// Zr0.5Ti4.5Sn3: ML-estimated elastic constant c11 is 174 GPa